Estimated by a model fitted to DFT

{"formula": "α-Al2O3", "sg": "R-3c", "case": "Cr–Ge complex (Cr_i–Ge_Al)", "xc": "ML-predicted HSE", "binding energy of the complex for Fermi level in the middle of the gap (positive if bound) [eV]": -0.29}
{"formula": "diamond cubic Si", "case": "Na–N complex (Na_i–N_i)", "xc": "surrogate HSE", "binding energy of the complex for Fermi level in the middle of the gap (positive if bound) [eV]": 0.91}